Surrogate-model predictions

Q: What does ML-HSE06 give for the I-Na pair (IO–NaMg) in B1 MgO?
A: The binding energy of the complex (positive means attraction) for I_O⁺¹ + Na_Mg⁻¹ → (I_O-Na_Mg)⁰ is 0.76 eV.

Q: What does ML-predicted HSE06 give for N on O's site next to Sc on Hf's site in HfO2 [Pca21]?
A: The binding energy of the complex (positive means attraction) for N_O⁺⁵ + Sc_Hf⁻¹ → (N_O-Sc_Hf)⁺⁴ is 1.57 eV.

Task: estimate the surrogate HSE06 result for Ge on Ga's site next to Hf on Ga's site in wurtzite GaN [P63mc].
Answer: binding energy of the complex (positive means attraction) for Ge_Ga⁺¹ + Hf_Ga⁺¹ + 2 e⁻ → (Ge_Ga-Hf_Ga)⁰ -0.43 eV

Task: estimate the ML-predicted HSE06 result for the C-Na pair (CAs–NaGa) in zinc-blende GaAs [F-43m, cubic].
Answer: binding energy of the complex (positive means attraction) for C_As⁻¹ + Na_Ga⁰ + h⁺ → (C_As-Na_Ga)⁰ 0.5 eV

Q: What does ML-predicted HSE06 give for interstitial Cr next to interstitial Si in diamond cubic Si [Fd-3m]?
A: The binding energy of the complex (positive means attraction) for E_F at the CBM is 2.23 eV.

Task: estimate the ML-estimated HSE06 result for the In-Si pair (InZr–SiZr) in baddeleyite (ZrO2).
Answer: binding energy of the complex (positive means attraction) for In_Zr⁻¹ + Si_Zr⁰ → (In_Zr-Si_Zr)⁻¹ 0.37 eV

Task: estimate the ML-estimated HSE06 result for the Te-vacancy pair (TeSe–VW) in 2H-WSe2.
Answer: binding energy of the complex (positive means attraction) for Te_Se⁰ + V_W⁰ → (Te_Se-V_W)⁰ 0.62 eV

Task: estimate the ML-predicted HSE06 result for the Mn-Te pair (MnMo–TeS) in 2H-MoS2 [P63/mmc, hexagonal].
Answer: binding energy of the complex (positive means attraction) for Mn_Mo⁻¹ + Te_S⁰ → (Mn_Mo-Te_S)⁻¹ 0.09 eV

Q: What does ML-predicted HSE06 give for Cl on N's site next to interstitial C in wurtzite AlN [P63mc]?
A: The binding energy of the complex (positive means attraction) for Cl_N⁺² + C_i⁺⁴ → (Cl_N-C_i)⁺⁶ is -3.38 eV.

Task: estimate the ML-predicted HSE06 result for the Ge-S pair (GeIn–SO) in cubic In2O3.
Answer: binding energy of the complex (positive means attraction) for Ge_In⁺¹ + S_O⁰ → (Ge_In-S_O)⁺¹ 0.36 eV

Task: estimate the surrogate HSE06 result for the F-Zn pair (FO–ZnTi) in rutile (TiO2).
Answer: binding energy of the complex (positive means attraction) for F_O⁺¹ + Zn_Ti⁰ → (F_O-Zn_Ti)⁺¹ 0.27 eV

Task: estimate the ML-HSE06 result for the La-Mn pair (La_Sc–Mn_i) in cubic Sc2O3.
Answer: binding energy of the complex (positive means attraction) for La_Sc⁰ + Mn_i⁺⁴ → (La_Sc-Mn_i)⁺⁴ 0.14 eV

Q: What does ML-HSE06 give for N on O's site next to interstitial Be in rutile SnO2 [P42/mnm]?
A: The binding energy of the complex (positive means attraction) for N_O⁺⁴ + Be_i⁺² → (N_O-Be_i)⁺⁶ is -2.1 eV.

Task: estimate the ML-predicted HSE06 result for Sc on Ga's site next to Zr on Ga's site in beta-Ga2O3 [C2/m].
Answer: binding energy of the complex (positive means attraction) for E_F at midgap 0.08 eV

Q: What does ML-HSE06 give for the Sn-Y pair (SnSi–YSi) in α-quartz SiO2 [P3221, trigonal]?
A: The binding energy of the complex (positive means attraction) for neutral defects is 0.27 eV.

Task: estimate the surrogate HSE06 result for the Zr-F pair (Zr_In–F_i) in indium gallium zinc oxide InGaZnO4 [P2/m, monoclinic] (an ordered alloy).
Answer: binding energy of the complex (positive means attraction) for neutral defects 2.63 eV

Q: What does ML-HSE06 give for B on C's site next to interstitial N in C [Fd-3m]?
A: The binding energy of the complex (positive means attraction) for B_C⁻¹ + N_i⁰ → (B_C-N_i)⁻¹ is 0.28 eV.

Q: What does surrogate HSE06 give for the Ca-La pair (CaHf–LaHf) in ordered Hf0.5Zr0.5O2 [Pc, monoclinic] (an ordered alloy)?
A: The binding energy of the complex (positive means attraction) for neutral defects is 0.62 eV.

Q: What does ML-HSE06 give for the vacancy-K pair (V_S–K_i) in 2H-WS2 [P63/mmc, hexagonal]?
A: The binding energy of the complex (positive means attraction) for V_S⁻¹ + K_i⁺¹ → (V_S-K_i)⁰ is 0.9 eV.

Q: What does ML-HSE06 give for the S-N pair (S_C–N_i) in β-SiC?
A: The binding energy of the complex (positive means attraction) for neutral defects is 1.47 eV.

Q: What does ML-HSE06 give for Zr on La's site next to interstitial Na in hexagonal La2O3 [P-3m1]?
A: The binding energy of the complex (positive means attraction) for E_F at midgap is 0.28 eV.

Task: estimate the ML-predicted HSE06 result for the Li-Zn pair (LiAl–ZnAl) in α-Al2O3.
Answer: binding energy of the complex (positive means attraction) for Li_Al⁰ + Zn_Al⁰ → (Li_Al-Zn_Al)⁰ 0.54 eV

Task: estimate the ML-HSE06 result for the Li-Ni pair (LiGe–NiGe) in α-quartz GeO2.
Answer: binding energy of the complex (positive means attraction) for Li_Ge⁰ + Ni_Ge⁰ → (Li_Ge-Ni_Ge)⁰ 1.81 eV

Task: estimate the ML-estimated HSE06 result for B on Si's site next to Zn on Si's site in Si2N2O [Cmc21].
Answer: binding energy of the complex (positive means attraction) for B_Si⁺¹ + Zn_Si⁰ → (B_Si-Zn_Si)⁺¹ 1.05 eV